ML-DFT-r2SCAN predicts that LiWO3(10-14) in R3c has a γ_surf of 1.3 J/m².
ML-DFT-r2SCAN gives KLiPtN4Cl2O8(21-2) in P-1 a γ_surf of 0.1 J/m².
ML-DFT-r2SCAN predicts that Ca4IrZn(010) in C2/c has a γ_surf of 0.6 J/m².
ML-DFT-r2SCAN predicts that Ca3Ga2Ge2(211) in Immm has a γ_surf of 0.9 J/m².
ML-r2SCAN+U predicts that Mg2ZnO3(100) in C2/c has a γ_surf of 1.0 J/m².
ML-DFT-r2SCAN predicts that ZrMg3Ga2(20-21) in P6/mmm has a γ_surf of 0.9 J/m².
ML-DFT-r2SCAN predicts that La2CuSn3(001) in Cm has a γ_surf of 0.8 J/m².
ML-DFT-r2SCAN gives Sc3ZrRh4SbTe3(210) in P-43m a γ_surf of 1.4 J/m².